# Neural-network predictions for known or invented materials (not first-principles results)

ML-HSE06 predicts that BaAgBiPt2S5 (P-1) has an estimated energy gap of 1.38 eV.

an ML model of a dielectric-dependent hybrid+SOC predicts that the KTa$_{0.25}$Sb$_{0.75}$O$_{3}$/LaScO$_{3}$ heterojunction (substrate: KTa$_{0.25}$Sb$_{0.75}$O$_{3}$(001)) (remark: this method failed a lab check) has a CBM of the second layer relative to the first layer of 3.66 eV.

ML-r2SCAN gives the (110) face of Bi-In-Ga compound BiInGa$_{3}$ (I4mm) a work function of 4.11 eV.

ML-r2SCAN gives a neutral Au vacancy defect in Ca-Au-Bi compound Ca$_{3}$Au$_{14}$Bi (P3m1) (gold chemical potential at its upper limit) a formation energy of 0.19 eV.

ML-HSE06 gives Ga$_{8}$Mg$_{8}$PO$_{8}$N$_{7}$ (P1) a formation energy from the elements of -1.47 eV atom⁻¹.

ML-r2SCAN predicts that a-SiO$_{2}$ with a Sb$_{3}$Si overlayer (remark: a learned potential made the glass) has an unrelaxed work of separation of 0.09 J/m2.

ML-r2SCAN gives CaPbF6 (Fm-3m) an estimated energy gap of 4.65 eV.

ML-r2SCAN+rVV10 predicts that the rubidium sodium scandium bromide Rb$_{2}$NaScBr$_{6}$ (P2$_{1}$2$_{1}$2$_{1}$) has a conduction-band effective mass of 12.5 mₑ.

ML-r2SCAN+rVV10 with HSE06 band edges gives hexagonal Ti$_{2}$GaC(0001)/orthorhombic Ba$_{2}$ZnAs$_{2}$(010) (remark: this method failed a lab check) an n-type SBH of 0.06 eV.

ML-r2SCAN+rVV10 predicts that NiAl(110) in contact with ZnO(10$\bar{1}$0) (remark: this method failed a lab check) has an ideal work of separation (W$_{sep}$) of 1.67 J/m2.

ML-PBEsol predicts that the (001) face of Cu-Ga compound CuGa (I4$_{1}$/a) has a work function of 4.49 eV.

ML-r2SCAN+U and HSE06 predicts that CaMnP4O12 (C2/c, no. 15) has a static dielectric constant ε$_{0}$ of 5.95.

ML-r2SCAN gives the cerium manganese platinum oxide CeMnPtO$_{6}$ (P$\bar{3}$1c) a conduction-band effective mass of 18.4 mₑ.

ML-r2SCAN+D4 gives AcAsO$_{3}$ (P2$_{1}$/c) (remark: without LO-TO splitting) a highest Γ-point phonon frequency of 754 cm^-1.

ML-r2SCAN gives Ga$_{5}$Zn$_{4}$TaCa$_{2}$O$_{16}$ (P$\bar{1}$) a B$_{0}$ of 118 GPa.

ML-r2SCAN+rVV10 gives C$_{39}$O$_{37}$Sr$_{24}$ glass (2.321 g/cc) (remark: a learned potential made the glass) a tensile modulus of 77 GPa.